Estimates from a network trained on simulations for known or invented materials (not simulated directly).

trigonal Hf3V8Mo (space group P3m1, trigonal)
functional: ML-DFT (r2SCAN)
room-temperature resistivity: 146 μΩ cm

rhombohedral Sc4CoNi2Pt (space group R-3m, rhombohedral)
functional: ML-DFT (r2SCAN)
bulk modulus: 118 GPa